Estimates for ideal, clean interfaces

cubic LaMg2 (100)/cubic MgO (100)
functional: ML-predicted r2SCAN+rVV10
remark: this method failed a lab check: work of separation
interfacial work of separation: 0.89 J m-2

orthorhombic Cu2SnTe3 (121)/rhombohedral Bi2Te2Se (0001)
functional: ML-predicted r2SCAN+rVV10
remark: this method failed a lab check: work of separation
interfacial work of separation: 0.26 J m-2

cubic LaPb3 (100)/cubic HoHg (100)
functional: ML-predicted r2SCAN+rVV10
interfacial work of separation: 2.12 J m-2

Imm2 Cu2SnTe3(010) on P4mm BaTiO3(210)
functional: ML-predicted r2SCAN+rVV10
remark: this method failed a lab check: work of separation
interfacial work of separation: 0.62 J m-2

tetragonal Ta5Si3 (110)/cubic ScPtSb (110)
functional: ML-predicted r2SCAN+rVV10
remark: this method failed a lab check: work of separation
interfacial work of separation: 3.02 J m-2

cubic Ag (110)/hexagonal Y5Ge3 (0001)
functional: ML-predicted r2SCAN+rVV10
interfacial work of separation: 2.38 J m-2

P63/mmc Co(10-11) on Pnnm CrB4(001)
functional: ML-predicted r2SCAN+rVV10
interfacial work of separation: 4.67 J m-2

I41md NbAs(001) on Fd-3m LaRu2(100)
functional: ML-predicted r2SCAN+rVV10
interfacial work of separation: 3.88 J m-2

Pm-3m YPd3(111) on P63/mmc NiSb(10-10)
functional: ML-predicted r2SCAN+rVV10
interfacial work of separation: 2.24 J m-2

P4/nmm LaOF(100) on P63mc CdBr2(0001)
functional: ML-predicted r2SCAN+rVV10
interfacial work of separation: 0.32 J m-2

rhombohedral YOF (0001)/tetragonal BiOCl (001)
functional: ML-predicted r2SCAN+rVV10
interfacial work of separation: 0.24 J m-2

trigonal Ti6O (0001)/cubic CuI (111)A
functional: ML-predicted r2SCAN+rVV10
remark: this method failed a lab check: work of separation
interfacial work of separation: 1.48 J m-2